These calculated values have been blurred a little, so none is exact

At the approximate HSE06 level, the first-neighbour pair formed by one Sr atom in place of a host Hf atom and C substituting for O in monoclinic HfO2 shows an energy of the -3/-4 transition below the conduction band bottom of 1.68 eV.

At the approximate HSE06 level, As on Ge's site next to interstitial H in rutile GeO2 (P42/mnm) shows an energy of the +2/0 transition below the conduction band bottom of 1.01 eV.

According to approximate HSE06, F on O's site next to interstitial H in HfZrO4 (Pc) (an ordered alloy) has a 0/-2 transition level relative to the CBM (downward) of 0.27 eV.

According to approximate HSE06, the N_O-V_Al pair in α-Al2O3 (remark: N_O–v_Al(+2) can rearrange into a lower defect; N_O–v_Al(+1) can rearrange into a lower defect; N_O–v_Al can rearrange into a lower defect) has a +2/+1 transition level relative to the CBM (downward) of 5.98 eV.

According to approximate HSE06, a carbon atom occupying an oxygen site next to a germanium atom occupying a zirconium site in monoclinic ZrO2 (remark: some electrons of C_O–Ge_Zr(-4) may be the host's own) has a ε(-2/-4) measured down from the conduction band edge of -0.14 eV.

At the approximate HSE06 level, a H_i interstitial beside Sn on the Zn site in wurtzite ZnO (P63mc) (remark: Sn_Zn–H_i(+3) is lower with its parts further apart) shows an energy of the +3/+1 transition below the conduction band bottom of 1.2 eV.

At the approximate HSE06 level, the 1NN complex of the As vacancy with one Be atom in place of a host Al atom in zinc-blende AlAs (F-43m) shows a distance of the 0/-1 level below the conduction band of 0.3 eV.

According to approximate HSE06, Al on the Si sublattice and S on the O sublattice side by side in α-quartz SiO2 (P3221) has a CBM-referenced depth of ε(0/-1) of 4.55 eV.